Within ML-r2SCAN+rVV10, CaAgK₂I₅ (space group Cmc2₁) is found to have an effective mass of electrons of 0.45 mₑ.